Estimated by a model fitted to DFT

At the surrogate DFT-HSE06 level, S on Ge's site next to interstitial Ni in diamond-cubic Ge (Fd-3m) shows a binding energy (positive if they attract) (Fermi level at the valence band's top) of 0.1 eV.
According to ML-estimated DFT-HSE06, a Ti-for-Zn substitution paired with a Si-for-Zn substitution (TiZn–SiZn) in zinc-blende ZnS (#216) has a binding energy (positive if they attract) (Si_Zn(+2) + Ti_Zn(+1) → Si_Zn–Ti_Zn(+3)) of -0.64 eV.
At the surrogate DFT-HSE06 level, a Sc-for-Zr substitution paired with a Cu-for-Zr substitution (ScZr–CuZr) in HfZrO4 (hafnium zirconate) (#7) (ordered alloy phase) shows a binding energy (positive if they attract) (Cu_Zr(0) + Sc_Zr(-1) → Cu_Zr–Sc_Zr(-1)) of 0.6 eV.
According to surrogate DFT-HSE06, Fe in an interstitial position paired with a Sr-for-Hf substitution (Fe_i–Sr_Hf) in HfO2 (hafnium(IV) oxide) (#29) has a binding energy (positive if they attract) (between neutral defects) of 5.07 eV.
At the ML-DFT-HSE06 level, a Ti-for-Si substitution paired with an Au-for-Si substitution (TiSi–AuSi) in 4H-carborundum shows a binding energy (positive if they attract) (Au_Si(-3) + Ti_Si(0) → Au_Si–Ti_Si(-3)) of 0.33 eV.
At the surrogate DFT-HSE06 level, a C-for-Si substitution paired with a Be-for-Si substitution (CSi–BeSi) in zinc-blende SiGe (ordered alloy phase) shows a binding energy (positive if they attract) (Fermi level at the conduction band's bottom) of -0.03 eV.
At the ML-predicted DFT-HSE06 level, Co in an interstitial position paired with Co in an interstitial position (Co_i–Co_i) in Si (elemental silicon) shows a binding energy (positive if they attract) (between neutral defects) of 0.52 eV.
At the ML-predicted DFT-HSE06 level, a Sn-for-Zn substitution paired with a S-for-O substitution (SnZn–SO) in ZnO (zinc monoxide) shows a binding energy (positive if they attract) (Fermi level at mid-gap) of -0.03 eV.